Surrogate-model predictions

crystal & system & functional & remark & result \\
\hline
wurtzite GaN & first-neighbour pair formed by the N interstitial and a vacancy left by a missing Ga atom & surrogate HSE06 & shallow levels aren't counted & location of ε(0/-1) above the valence band edge 2.23 eV \\
α-quartz SiO2 & substitutional Sn on the Si sublattice beside Cu replacing a Si atom & ML-estimated HSE06 & shallow levels aren't counted & thermodynamic +1/0 level above the valence band 0.28 eV \\